These calculated values have been blurred a little, so none is exact.

Approximate r2SCAN+rVV10 | the RuAl(110)–ML MoSSe (Se side down) interface | rigid work of separation | about 0.82 J/m2
The table lists the approximate r2SCAN energy at the Si site in bulk Si0.75Ge0.25 relative to the main interface site for substitutional C on Ge or Si sites at the Si0.75Ge0.25/Si(001) interface (1.69·10¹⁴ at./cm²) (remark: the alloy is an ordered stand-in) as 0.1 eV.
Density functional theory with approximate HSE06 puts the metastable (0/-) CTL above the VBM for the O_i–H_i complex in 4H-SiC at 2.00 eV.
The entry for Mo migration by the interstitial mechanism in GeO2 (P42/mnm, rutile, charge +2, unpaired electrons: 2) records the approximate r2SCAN migration energy along [0 0 1] as about 2.3 eV.
Approximate r2SCAN+rVV10 puts the rigid work of separation for the Cd(0001)–ML MoSe2 interface at about 0.5 J/m2.
